A fitted model's guesses.

formula; space group; system; theory; remark; result
tin monoxide monolayer/iridium ditelluride interface; -; -; ML-r²SCAN+rVV10; -; unrelaxed interfacial cleavage energy 0.32 J/m2
titanium(0001) in contact with lanthanum indate (100); -; -; ML-r²SCAN+rVV10 with HSE06 band edges; -; n-type Schottky barrier 0.61 eV
SrCa2N2; I4/mcm, No. 140; N-site vacancy, at the chemical potential limit most favorable to the defect; ML-r²SCAN with HSE06 band edges; further charges may be stable; energy of defect formation with the Fermi level at the gap centre 0.17 eV
YGa2/In2AsP(001); -; -; ML-DFT-r2SCAN; -; interfacial energy per unit area (γ_int) -0.15 J/m2
TiNi2Ga/InGaAs2(001); -; -; ML-DFT-r2SCAN; -; interfacial energy per unit area (γ_int) 0.72 J/m2
fcc copper; -; dilute Pt impurity; ML-DFT-r2SCAN; -; impurity solution energy relative to its pure element -0.59 eV
HfOs/germanium(111); -; -; ML-r²SCAN with HSE06 band edges; this method failed a lab check; n-type Schottky barrier 0.46 eV
amorphous Ga19Ge21Te60; -; -; ML-r²SCAN+rVV10; a learned potential made the glass; formation energy E_f -0.10 eV/atom
amorphous Al0.45Si0.35Y0.2O1.675; -; -; an ML model of a learned potential; -; ρ 3.15 g cm⁻³
Sc2SiO5 (scandium oxyorthosilicate); Cmcm, No. 63; -; ML-r²SCAN+rVV10; -; estimated E_g 4.71 eV
Cs2MgHfS4; Fddd; -; ML-r²SCAN+D4; -; formation energy -1.69 eV/atom
Y3Sc12Fe4N; P4/mmm; (113) surface; ML-DFT-PBEsol; -; WF 3.19 eV